* cubic Y4Si3 (I-43d): ML-r2SCAN meta-GGA bulk over shear modulus 1.55
* hexagonal Sc3AuMg3Sn2 (P-62m): ML-r2SCAN meta-GGA bulk over shear modulus 1.51
* trigonal InIr2Ga6 (P-3m1): ML-r2SCAN meta-GGA bulk over shear modulus 4.77
* KBiO2 (C2/c): ML-r2SCAN meta-GGA bulk over shear modulus 1.73
* Mn2Fe3Si8Ru3 (P-3m1): ML-r2SCAN meta-GGA bulk over shear modulus 1.96
* CaCu2Ga2 (C2/m): ML-r2SCAN meta-GGA bulk over shear modulus 2.73
* tetragonal Zr2AlRh (P4/mmm): ML-r2SCAN meta-GGA bulk over shear modulus 3.81
* hexagonal S2Mg3Ir (P63/mmc): ML-r2SCAN meta-GGA bulk over shear modulus 2.23